Crystal; Method; Remark; Estimated optical band gap (Tauc) [eV]
amorphous Y-doped B₂O₃ (14 cation % Y); ML-r²SCAN with HSE06's shift; "a learned potential made the glass; this method failed a lab check"; 7.06
amorphous tellurium calcium aluminum oxide (Te₀.₅₈Ca₀.₃₂Al₀.₁O₁.₆₃); ML-r²SCAN with HSE06's shift; "a learned potential made the glass; this method failed a lab check"; 3.84
amorphous Nb60Li21K19 oxide; ML-r²SCAN with HSE06's shift; "a learned potential made the glass; this method failed a lab check"; 4.33
amorphous Sr48Si25Zr17Al10 oxynitride with 41% N; ML-r²SCAN with HSE06's shift; "a learned potential made the glass; this method failed a lab check"; 3.60